Within ML-r2SCAN+rVV10, the (010) surface plane of NaSrCdAlS4 (Pc) is found to have a surface energy of 0.5 J m⁻².
The (11-22) surface plane of Tm2Ga4O9 (P-3c1) was studied in ML-DFT (r2SCAN), where its surface energy equals 1.4 J m⁻².